Estimated by a model fitted to DFT

Task: estimate the ML-r2SCAN+rVV10 result for the hexagonal Zr (0001)/rhombohedral BaSiF6 (11-20) interface (remark: this method failed a lab check: work of separation).
Answer: work of separation (WoS) 0.81 J/m^2

Task: estimate the ML-r2SCAN+rVV10 result for the trigonal Co2AlSi2 (11-20)/hexagonal Mo2GaC (10-12) interface.
Answer: work of separation (WoS) 2.78 J/m^2

Q: What does ML-r2SCAN+rVV10 give for the cubic RuAl (110)/cubic NbO (100) interface?
A: The work of separation (WoS) is 4.52 J/m^2.

Task: estimate the ML-r2SCAN+rVV10 result for R-3c NaNO3(0001) on R-3m B(10-11).
Answer: work of separation (WoS) 1.9 J/m^2

Q: What does ML-r2SCAN+rVV10 give for the orthorhombic LiC (101)/orthorhombic ZnGeN2 (100) interface?
A: The work of separation (WoS) is 1.06 J/m^2.

Task: estimate the ML-r2SCAN+rVV10 result for Fm-3m NiSi2(111) on R3m KNO3(11-20) (remark: this method failed a lab check: work of separation).
Answer: work of separation (WoS) 0.42 J/m^2

Q: What does ML-r2SCAN+rVV10 give for the cubic PdAs2 (111)/tetragonal Th2N2Te (102) interface (remark: this method failed a lab check: work of separation)?
A: The work of separation (WoS) is 1.26 J/m^2.

Task: estimate the ML-r2SCAN+rVV10 result for the cubic TbAs (100)/cubic ZnRh2O4 (100) interface (remark: this method failed a lab check: work of separation).
Answer: work of separation (WoS) 3.01 J/m^2

Task: estimate the ML-r2SCAN+rVV10 result for the cubic MgPd (100)/tetragonal Ni3P (100) interface.
Answer: work of separation (WoS) 3.43 J/m^2

Q: What does ML-r2SCAN+rVV10 give for Hf (0001)/orthorhombic perovskite-type LaInO3 (010) (remark: this method failed a lab check: a work of adhesion's change between two substrates)?
A: The interfacial cleavage energy is 4.41 J/m^2.

Q: What does ML-r2SCAN+rVV10 give for the cubic AuZn (110)/cubic Ti2C (110) interface?
A: The work of separation (WoS) is 3.79 J/m^2.

Q: What does ML-r2SCAN+rVV10 give for P63/mmc Tl(10-10) on P4/nbm BaAl2Te4(100) (remark: this method failed a lab check: work of separation)?
A: The work of separation (WoS) is 0.32 J/m^2.

Q: What does ML-r2SCAN+rVV10 give for the hexagonal Zr5Ge3 (10-10)/cubic BaSnO3 (110) interface (remark: this method failed a lab check: work of separation)?
A: The work of separation (WoS) is 3.49 J/m^2.

Q: What does ML-r2SCAN+rVV10 give for the orthorhombic LaRh (111)/TiSi2 (010) [Cmcm] interface?
A: The work of separation (WoS) is 2.98 J/m^2.

Task: estimate the ML-r2SCAN+rVV10 result for the trigonal Ti3O (0001)/rhombohedral Ti8C5 (01-12) interface.
Answer: work of separation (WoS) 3.72 J/m^2

Q: What does ML-r2SCAN+rVV10 give for the cubic RuAl (111)/hexagonal La (0001) interface?
A: The work of separation (WoS) is 4.21 J/m^2.